ML estimates for materials that may not exist:

ML-r²SCAN with hybrid band edges gives AlGdO3 on 4H-SiC (remark: a learned potential made the glass; this method failed a lab check) an electron barrier of 0.72 eV.
ML-r2SCAN gives K3Zn6Po6Sb3Ir in P-1 an estimated band gap of 0.09 eV.
ML-r²SCAN+rVV10 gives the interface between K(110) and ZrSi(111) (remark: this method failed a lab check) a work of separation of 0.87 J/m².
ML-r²SCAN, quasi-harmonic to first order gives Li16Mg8Si2Te7Ru2 in P4/mmm, #123 a mean linear thermal expansion at 300 K by r2SCAN of 24.2 10⁻⁶/K.
ML-r²SCAN+U predicts that Zr2OSe3 in Ibam, #72 has a hole mass of 0.54 m_e.
ML-r2SCAN gives amorphous Ge76Ta15Al9 oxynitride with 39% N (remark: a learned potential made the glass) an estimated gap with tail states of 2.53 eV.
ML-HSE06 predicts that CsUP2O8 in C2/m, #12 has an estimated band gap of 3.84 eV.
ML-r²SCAN+rVV10 gives an orthorhombic InBr(010)/cubic KZnF3(110) stack (remark: this method failed a lab check) a work of separation of 0.32 J/m².
ML-r2SCAN predicts that IrCoLa2 in P2_1/m, #11 has a plasma frequency of 2.00 eV.
ML-r²SCAN+rVV10 predicts that BL CaIn2S4 (SG #186) (remark: this method failed a lab check) has a work of separation of 0.327 J/m².
ML-r2SCAN gives the Al2Te5(100) surface in C2/c, #15 a surface energy of 0.06 J/m².
ML-r2SCAN gives amorphous Sr39Se61 (at.%) (remark: a learned potential made the glass) a static dielectric constant of 14.5.
ML-r²SCAN+rVV10 predicts that the interface between Nb(110) and Ti-terminated Ti3SiC2(0001) (remark: this method failed a lab check) has a work of separation of 4.49 J/m².
ML-r2SCAN gives In2Ag5NaGe2O10 in C2/m, #12 a static dielectric constant of 9.7.
ML-r2SCAN gives crystalline HfMoC2/HfO2 (remark: a learned potential made the glass; this method failed a lab check) an effective work function of 4.15 eV.
ML-PBEsol predicts that the MoTi2Si(110) surface in P4/mmm, #123 has a work function of 4.52 eV.
an ML model of a dielectric-dependent hybrid + SOC gives a β-(AlxGa1−x)2O3 (x = 0.375)/β-Al0.25In0.5Ga1.25O3 heterostructure, strained to β-Al0.75Ga1.25O3 (010) (remark: this method failed a lab check) a hole barrier from the first layer into the second of -0.19 eV.
ML-r²SCAN+rVV10 predicts that P-3m1 Sb2Te(0001) on P63/mmc YSF(0001) (remark: this method failed a lab check) has a work of separation of 0.24 J/m².
ML-r²SCAN with HSE06's shift gives amorphous In75Ti25 oxide (remark: a learned potential made the glass; this method failed a lab check) an estimated Tauc gap of 3.03 eV.
ML-r²SCAN+rVV10 gives Co(0001) on TaB(111) (CrB structure) (remark: this method failed a lab check) a work of separation of 4.67 J/m².
ML-r²SCAN with HSE06's shift gives amorphous Y2O3–HfO2 (73.9 mol% Y2O3, 26.1 mol% HfO2) (remark: a learned potential made the glass; this method failed a lab check) an estimated Tauc gap of 5.31 eV.
ML-r2SCAN predicts that the (001) surface of SnPtO4 in I41/a has an ionization potential of 6.98 eV.
ML-r2SCAN predicts that Cd5OS4 in Im-3, #204 has a bulk modulus of 72 GPa.
ML-r²SCAN+rVV10 gives Tb2PbI2 in P-3m1, #164 a hole mass of 0.73 m_e.
ML-r²SCAN+rVV10 predicts that a rhombohedral RbTmS2(10-14)/SiC(110) [F-43m] stack (remark: this method failed a lab check) has a work of separation of 1.07 J/m².
ML-r2SCAN gives largely disordered Re3Ni/HfO2 (remark: a learned potential made the glass; this method failed a lab check) an effective work function of 4.28 eV.
ML-r²SCAN+D4 gives PdFe3Na2Cl13 in Pna2_1, #33 a formation energy of -1.23 eV per atom.
ML-DD-RSH-CAM gives Ga on Ba's site in BaGa2Se4 in Fddd (remark: further charges may be stable) a transition level above valence band (+1/0) of 1.35 eV.
ML-r2SCAN predicts that SiO2/HfO2 (amorphous, oxide dipole layer with Ho/Ba = 75/25) (remark: a learned potential made the glass; this method failed a lab check; the HfO2 is largely crystalline) has a threshold shift of -0.663 V.
ML-HSE06 gives the Sc2HgSe4(100) surface in Fd-3m, #227 (from the bulk band edges) an ionization potential of 5.92 eV.
ML-r²SCAN with HSE06 band edges gives the Ni_Ga defect in Ga2SrSi2O8 in C2/c, #15 (remark: further charges may be stable) a transition level above valence band (0/-1) of 3.07 eV.
ML-r2SCAN gives the Ni–Ga antisite pair in GaNiCo2 in Fm-3m, #225 (charge: 0) an energy to exchange two nearby atoms of 0.34 eV.